As4Ba5 [Cmce, No. 64], (001) facet, from the bulk band edges by ML-HSE06 hybrid DFT -> E_vac − E_VBM 2.11 eV
gallium nitride [R3m, No. 160], (11-20) facet, from the bulk band edges by ML-HSE06 hybrid DFT -> E_vac − E_VBM 6.48 eV